| crystal | theory | remark | p-type SBH [eV] |
|---|---|---|---|
| film of Mo3Ga on 3C-SiC(110) | ML-r²SCAN with HSE06 band edges | this method failed a lab check | 1.68 |
| film of ZrAg on H-terminated diamond(110) | ML-r²SCAN with HSE06 band edges | this method failed a lab check | 0.53 |